Wherever a method is named below, the value is a machine-learned estimate of what it would give, not a calculation or measurement. Some random noise has been added.

Property: best-site segregation energy (interface minus semiconductor interior); system: selenium substituting for Si at the junction of VSi2 (CrSi2 type) and Si(110) (remark: an idealized interface); surrogate r²SCAN value: about -2.2 eV.
Entry for an interstitial scandium atom at the VGe2/Ge(110) interface (remark: an idealized interface): surrogate r²SCAN best-site segregation energy = about -2.82 eV.
For tantalum at an interstitial site placed at the La (fcc)-on-SiGe(110) interface (remark: an idealized interface), surrogate r²SCAN gives the interface segregation energy (referenced to the dopant inside the semiconductor, negative if the best interface site attracts it) as -2.7 eV.
The surrogate r²SCAN result for the segregation energy (energy change on moving the dopant from inside the semiconductor to its most stable interface site) of aluminum on a host lattice site located at the Si(110)/RhO2 boundary (remark: an idealized interface) is -0.7 eV.
Based on surrogate r²SCAN, the minimum segregation energy (interface minus semiconductor interior, at the most favourable site) for phosphorus on a host lattice site at the boundary between SiGe(100) and a film of LaGe (relaxed from COD 7222537) (remark: an idealized interface) is estimated at -1.0 eV.
Q: What is the surrogate r²SCAN segregation energy (energy change on moving the dopant from inside the semiconductor to its most stable interface site) for interstitial chromium at the boundary between Si(100) and a film of a-Al2Ti2O7 (remark: an idealized interface; a learned potential made the glass)? A: 0.22 eV.
The segregation energy (dopant energy at the best interface site minus that inside the semiconductor) that surrogate r²SCAN assigns to an interface between Rh2Si and Si(111) containing an interstitial silver atom (remark: an idealized interface) is -2.4 eV.
In the case of an interstitial scandium atom sitting between the V film and the Si(110) surface (remark: an idealized interface), the dopant segregation energy (positive if the dopant prefers the semiconductor interior to every interface site) from surrogate r²SCAN is about -2.88 eV.
